Surrogate-model predictions

orthorhombic TaB(111)/cubic LiGa(110); ML-predicted r2SCAN+rVV10; work of separation 2.51 J/m²
NaF(110) covered by Sc(0001); ML-predicted r2SCAN+rVV10 (remark: this method failed a lab check: a work of adhesion's change between two substrates); work of separation 0.99 J/m²
cubic ScPt(110)/cubic Cu$_3$TaTe$_4$(110); ML-predicted r2SCAN+rVV10 (remark: this method failed a lab check: work of separation); work of separation 1.22 J/m²
hexagonal LaZn$_5$(11-21)/rhombohedral AlF$_3$(01-12); ML-predicted r2SCAN+rVV10 (remark: this method failed a lab check: work of separation); work of separation 0.77 J/m²
hexagonal Ti$_2$AlN(0001)/orthorhombic MgSiN$_2$(120); ML-predicted r2SCAN+rVV10 (remark: this method failed a lab check: work of separation); work of separation 3.56 J/m²
orthorhombic Ti$_2$Se(110)/cubic Ac(111); ML-predicted r2SCAN+rVV10; work of separation 2.15 J/m²
hexagonal AuSn(0001)/tetragonal Ti$_5$Te$_4$(100); ML-predicted r2SCAN+rVV10; work of separation 1.18 J/m²
Fm-3m SrO(100) on P4/nmm BiOBr(001); ML-predicted r2SCAN+rVV10; work of separation 0.38 J/m²
rhombohedral PdCoO$_2$(0001)/orthorhombic PdSe$_2$(001); ML-predicted r2SCAN+rVV10 (remark: this method failed a lab check: work of separation); work of separation 2.48 J/m²
Pbca ZnSb(100) on R-3m Ba2NF(10-14); ML-predicted r2SCAN+rVV10; work of separation 0.96 J/m²
tetragonal Pt$_2$Si(112)/hexagonal Ti$_3$Al(0001); ML-predicted r2SCAN+rVV10; work of separation 4.15 J/m²
hexagonal RhTe(10-11)/orthorhombic K$_2$PtS$_2$(011); ML-predicted r2SCAN+rVV10 (remark: this method failed a lab check: work of separation); work of separation 0.55 J/m²